Estimates, from a fitted model

# ML-estimated formation enthalpy [eV/atom]; ML-estimated hardness [GPa]; ML-estimated average volume per atom [Å³]; ML-estimated θ_D [K]; ML-estimated linear thermal expansion coefficient [10⁻⁶/K]
bismuth arsenide is -0.04, 0.53, 28.1, 173, 12.7
SnCu2Co is -0.01, 3.9, 13.50, 312, 16.1
PrRhSe3 is -1.3, 3.4, 21.4, 255, 11.9
Cr3Gd3O14 is -2.6, 5.1, 14.34, 358, 8.6
Ca(GaTe2)2 is -0.8, 1.7, 31.0, 179, 17.2
Be2Si is -0.08, 13, 11.67, 959, 7.5
Pnma Y2Se3 is -2.1, 2.8, 25.8, 255, 12.0
Hf7S12 is -1.8, 3.6, 21.3, 252, 11.1
As4Rh3 is -0.47, 9, 16.27, 343, 10.0
Imma RhAsO4 is -1.2, 12, 10.91, 466, 6.3
Hg3In3S7 is -0.47, 1.3, 24.1, 172, 13.2
Y2P is -1.3, 4.1, 24.4, 346, 11.0
Na2ZnO2 is -1.6, 3.1, 13.49, 415, 19.2
GeTiZr2 is -0.60, 9, 19.51, 306, 9.3
K5GeH9 is -0.28, 1.3, 16.89, 293, 33.6
Ge3Pb is 0.09, 3.1, 26.2, 237, 6.1